Machine-learning estimates, not calculations

surrogate r2SCAN+rVV10 predicts that a ZrB12 (100)/CdCN2 (01-12) stack (remark: this method failed a lab check: work of separation) has a separation work of 1.4 J m⁻².